Compound	Space group	Case	Theory	Result
CaNi₂B₂	Fddd, No. 70	B–Ni antisite pair, charge: 0	ML-DFT (r2SCAN)	energy to exchange two nearby atoms 2.14 eV
Fe₂Cu₁₈Sn₃Mo₃Ir₆	P4/mmm, No. 123	-	ML-DFT (r2SCAN)	energy of formation 0.02 eV/atom